Estimated by a model fitted to DFT

According to ML-predicted r2SCAN+rVV10, cubic LaMg₂ (111) on top of hexagonal Dy (0001) has a work of separation of 1.96 J/m².
According to ML-predicted r2SCAN+rVV10, P63/mmc C(0001) on Fd-3m SrPd2(111) has a work of separation of 0.78 J/m².
According to ML-predicted r2SCAN+rVV10, cubic LaPt₂ (110) on top of rhombohedral KLaTe₂ (112̄0) (remark: this method failed a lab check: work of separation) has a work of separation of 1.28 J/m².
At the ML-predicted r2SCAN+rVV10 level, rhombohedral Bi₂Te₂S (0001) on top of HfO₂ (010) [Pbca] shows a work of separation of 0.38 J/m².
At the ML-predicted r2SCAN+rVV10 level, cubic YPd₃ (111) on top of orthorhombic CrB (021) shows a work of separation of 4.33 J/m².
According to ML-predicted r2SCAN+rVV10, L21 Co₂FeAl (110) on top of cubic BaSnO₃ (100) (remark: this method failed a lab check: work of separation) has a work of separation of 2.05 J/m².
According to ML-predicted r2SCAN+rVV10, cubic CdS (110) on top of cubic Na₂S (111) has a work of separation of 0.44 J/m².
At the ML-predicted r2SCAN+rVV10 level, C15 NdPt₂ (111) on top of rosiaite-type PbSb₂O₆ (112̄0) (remark: this method failed a lab check: work of separation) shows a work of separation of 3.43 J/m².
According to ML-predicted r2SCAN+rVV10, Cr (110) bonded to Si-ended RuSi (111) (caesium chloride type) (remark: this method has passed no lab check, and failed one on pairs that react) has a work of separation of 3.78 J/m².
According to ML-predicted r2SCAN+rVV10, fcc Cu (111) on top of cubic GaN (110) (remark: this method failed a lab check: work of separation) has a work of separation of 1.93 J/m².
According to ML-predicted r2SCAN+rVV10, C49 ZrSi₂ (010) on top of cubic ScSb (100) has a work of separation of 1.96 J/m².
According to ML-predicted r2SCAN+rVV10, P63/mmc Tc(10-11) on Pcca BiGaO3(100) (remark: this method failed a lab check: work of separation) has a work of separation of 2.35 J/m².
At the ML-predicted r2SCAN+rVV10 level, orthorhombic PtSi (100) on top of rhombohedral CaCN₂ (112̄0) (remark: this method failed a lab check: work of separation) shows a work of separation of 1.39 J/m².
At the ML-predicted r2SCAN+rVV10 level, Ga (010) bonded to Nb₂C (011̄2) (anti-CdI2 type) (remark: this method has passed no lab check, and failed one on pairs that react) shows a work of separation of 3.3 J/m².
At the ML-predicted r2SCAN+rVV10 level, monoclinic Pt₅Se₄ (001) on top of cubic BaSnO₃ (110) (remark: this method failed a lab check: work of separation) shows a work of separation of 0.81 J/m².
At the ML-predicted r2SCAN+rVV10 level, fcc Pd (110) on top of cubic Cs₂TeBr₆ (111) (remark: this method failed a lab check: work of separation) shows a work of separation of 0.78 J/m².
At the ML-predicted r2SCAN+rVV10 level, bcc V (110) on top of CaFe2O4-type SrIn₂O₄ (101) (remark: this method failed a lab check: work of separation) shows a work of separation of 2.95 J/m².
At the ML-predicted r2SCAN+rVV10 level, fcc Cu (111) on top of hexagonal LaCu₂ (0001) shows a work of separation of 3.08 J/m².
At the ML-predicted r2SCAN+rVV10 level, orthorhombic SrRuO₃ (010) on top of bcc Nb (110) shows a work of separation of 5.4 J/m².
At the ML-predicted r2SCAN+rVV10 level, orthorhombic SrRuO₃ (100) on top of cubic ScPtSb (110) (remark: this method failed a lab check: work of separation) shows a work of separation of 1.87 J/m².
According to ML-predicted r2SCAN+rVV10, body-centered tetragonal In (101) on top of hexagonal Si₃N₄ (112̄0) (remark: this method failed a lab check: work of separation) has a work of separation of 2.02 J/m².
At the ML-predicted r2SCAN+rVV10 level, Fm-3m YP(100) on Pm-3m BaZrO3(110) (remark: this method failed a lab check: work of separation) shows a work of separation of 1.09 J/m².
At the ML-predicted r2SCAN+rVV10 level, cubic Laves phase PrPt₂ (110) on top of cubic LaH₂ (110) shows a work of separation of 2.3 J/m².
According to ML-predicted r2SCAN+rVV10, cubic AlP (110) on top of cubic BaSe (100) has a work of separation of 0.4 J/m².